Estimates, from a fitted model

Columns: ML-estimated T_m [K]; ML-estimated Debye temperature [kelvin]
ScRe: 2319, 300
ScEu3: 1045, 140
Y6Tl2Ru: 1393, 220
LiNiBi: 958, 220
Li2TeCl6: 655, 210
CuRu3Br11: 562, 140
AgZnAlS3: 1374, 290
Cs5Ga3TeCl18: 752, 150
CaNi [Pnma]: 1007, 270
AgZnAsS3: 905, 240
NBr3: 249, 120
CaCl3K: 968, 250
Au2OF4: 618, 190
SnCu2As2Se6: 757, 200
manganese disilicide [P6/mmm]: 1432, 680
HfMn11: 1662, 420